{"formula": "K2LiAs", "sg": "P63/mmc", "xc": "ML-r²SCAN+rVV10", "heat of formation [eV atom⁻¹]": -0.57}
{"formula": "Hf₃Sc₃Ti₆SiN₄", "sg": "No. 35", "xc": "ML-r²SCAN+rVV10", "heat of formation [eV atom⁻¹]": -1.15}
{"formula": "Pt8I15", "sg": "Immm", "xc": "ML-r²SCAN", "heat of formation [eV atom⁻¹]": -0.17}
{"formula": "NaCuTe", "sg": "No. 129", "xc": "ML-r²SCAN", "heat of formation [eV atom⁻¹]": -0.59}